Estimates, from a fitted model

For each compound: ML-estimated index n; ML-estimated heat of formation [eV/atom]; ML-estimated characteristic Debye temperature [K]; ML-estimated thermal conductivity [W/(cm K)]; ML-estimated energy gap [eV]
CaSi2S2N2: 2.16, -1.38, 490, 0.059, 4.4
CaCl2(H2S)6: 1.76, -0.53, 240, 0.013, 4.3
Rb2SnF6 (rubidium tin fluoride): 1.42, -2.97, 220, 0.023, 7.6
CuSeO4: 1.87, -0.82, 340, 0.031, 2.7
InAlO3 (indium aluminum oxide): 1.91, -2.68, 610, 0.14, 4.3
Mn2P2H8S3O12: 1.63, -1.56, 380, 0.015, 5.2
Sr3Fe2Si3O12: 1.85, -2.97, 600, 0.053, 2.7
Na4MgAs2 (sodium magnesium arsenide): 2.74, -0.59, 280, 0.019, 1.2
Sr2CuO4 (strontium copper oxide): 2.67, -2.13, 440, 0.076, 0.8
Li2MgS2O14H12: 1.48, -1.51, 430, 0.011, 7.3
SrZnH6Se5: 2.04, -0.57, 190, 0.012, 3.0
Ca0.0471Pb0.5419Cd0.292Sr0.119F2: 1.69, -2.66, 240, 0.0070, 5.5
Ba3Hf2BrF13: 1.57, -4.03, 250, 0.013, 7.1
Na0.8Li0.2AlS2 (sodium lithium aluminum sulfide): 1.98, -1.47, 320, 0.019, 4.3
orthorhombic Mg3CO4F2 (Pnma, #62): 1.53, -2.93, 620, 0.041, 7.4
Zn3Bi2F12 (zinc bismuth fluoride): 1.61, -2.47, 300, 0.012, 5.0
cubic Rb2Y3Cd2O12 (rubidium yttrium cadmium oxide) (P213, #198): 1.80, -2.09, 340, 0.018, 3.9
Ta1.3CaNb2.7O11 (tantalum calcium niobium oxide): 2.23, -3.06, 430, 0.020, 3.7
cubic Rb2PtBr6 (rubidium platinum bromide) (Fm-3m, #225): 2.06, -1.19, 120, 0.0065, 1.8
Mg3Te2S: 2.21, -1.27, 230, 0.037, 3.5
K2Ni2(CrO4)3: 1.96, -1.75, 350, 0.028, 1.6
Rb2LiSi3S3O9F9: 1.43, -2.48, 300, 0.013, 8.2
Mn2H8Se3N2O12 (P213): 1.70, -1.04, 330, 0.012, 3.7
Cs2PdC4N4: 1.61, -0.13, 150, 0.016, 3.7